Properties predicted by machine learning for known or invented materials (not calculations)

LiGa(NH2)4 [C222, #21] / ML-HSE06 / estimated band-gap energy: 4.63 eV
Sr2Pt8Si [Amm2] / ML-r2SCAN / shear modulus of elasticity: 58 GPa